Surrogate-model predictions

P63/mmc Ti2InN(0001) on P42/mnm TaO2(110); surrogate r²SCAN+rVV10; work of separation W_sep: 3.47 J/m2
Ta₅B₆(010) [Cmmm]/NaBr(100) [Fm3̄m] stack; surrogate r²SCAN+rVV10 (remark: this method failed a lab check: work of separation); work of separation W_sep: 0.37 J/m2
P63/mmc TaS2(0001) on Pm-3m YbIn(100); surrogate r²SCAN+rVV10; work of separation W_sep: 2.43 J/m2
GdScO₃(100) [Pnma]/Rb₂Se(110) [Fm3̄m] stack; surrogate r²SCAN+rVV10; work of separation W_sep: 0.85 J/m2
Pm-3m RuAl(100) on R-3m SmSI(0001); surrogate r²SCAN+rVV10 (remark: this method failed a lab check: work of separation); work of separation W_sep: 1.08 J/m2
Ca(001) on Co-terminated FeSi-type CoSi(111); surrogate r²SCAN+rVV10 (remark: this method has passed no lab check, and failed one on pairs that react); work of separation W_sep: 2.39 J/m2
Pm-3m SrHg(110) on P-3m1 La2O3(01-11); surrogate r²SCAN+rVV10 (remark: this method failed a lab check: work of separation); work of separation W_sep: 0.72 J/m2
V₂C(010) [Pbcn]/BeS(110) [F4̄3m] stack; surrogate r²SCAN+rVV10 (remark: this method failed a lab check: work of separation); work of separation W_sep: 2.37 J/m2
Pm-3n Cr3Si(100) on Im-3m W(110); surrogate r²SCAN+rVV10; work of separation W_sep: 5.1 J/m2
Co(101̄1) [P6₃/mmc]/In(101) [I4/mmm] stack; surrogate r²SCAN+rVV10; work of separation W_sep: 2.44 J/m2
LaPt₂(110) [Fd3̄m]/ThNi₂(101̄0) [P6/mmm] stack; surrogate r²SCAN+rVV10; work of separation W_sep: 3.58 J/m2
I4/mmm WSi2(101) on R-3m RbErS2(10-14); surrogate r²SCAN+rVV10 (remark: this method failed a lab check: work of separation); work of separation W_sep: 0.78 J/m2